crystal, symmetry, theory, work function [eV]
Ca2Zn2Al(100) surface, "P-1, triclinic", ML-r2SCAN, 2.80
SnSb4Se4(0001) surface, "P-3m1, trigonal", ML-r2SCAN, 4.82